Surrogate-model predictions

Crystal & System & Method & Remark & Transition level for +1/0 relative to the VBM [eV] \\
\hline
wurtzite GaN & first-neighbour pair formed by the W-on-Ga substitution and Y substituting for Ga & ML-estimated HSE06 & shallow levels aren't counted & 2.9 \\